Task: estimate the ML-HSE06 result for orthorhombic Na2SeO4 (Cmcm).
Answer: high-frequency dielectric constant ε∞ 2.36

Task: estimate the ML-HSE06+SOC result for the Si0.875Ge0.125/Ge interface, (001) orientation, at the in-plane lattice constant of GaAs (remark: this method failed a lab check).
Answer: valence-band offset (Si0.875Ge0.125 minus Ge) -0.54 eV

Q: What does ML-r2SCAN give for orthorhombic AgAl2F7 (P2_12_12_1) (remark: without LO-TO splitting)?
A: The highest phonon wavenumber at q = 0 (without LO–TO splitting) is 730 cm-1.

Task: estimate the ML-r2SCAN+rVV10 with HSE06 band edges result for the point defect Sn_S in orthorhombic SnS (Pnma) (remark: further charges may be stable).
Answer: acceptor ionization energy (0/-) 0.61 eV

Q: What does ML-r2SCAN with HSE06's shift give for amorphous Al/Ba-doped B2O3 (15 cation % Al and 5 cation % Ba) (remark: a learned potential made the glass; this method failed a lab check)?
A: The estimated Tauc optical gap is 7.37 eV.

Task: estimate the ML-RPBE result for the (001) facet of tetragonal SrNi4P3 (P4/mmm).
Answer: RPBE adsorption energy of H 0.01 eV

Q: What does ML-r2SCAN+rVV10 with HSE06 band edges give for trigonal As (10-10) with a KNdS2 (10-14) overlayer (remark: 4f levels left out)?
A: The valence-band offset (KNdS2 minus As) is -1.18 eV.

Task: estimate the ML-r2SCAN result for the (001) facet of orthorhombic RhPd2Sn2 (Cmc2_1).
Answer: surface energy γ 1.21 J/m²